Estimates from a network trained on simulations for possibly hypothetical materials:

## Ca2Mg3Cd6As4 (Ibam, no. 72)
ML-r2SCAN+rVV10 results
free-carrier plasma frequency: 2.72 eV

## Pt2Co5Ga (Pbam, no. 55)
ML-r2SCAN results
free-carrier plasma frequency: 4.35 eV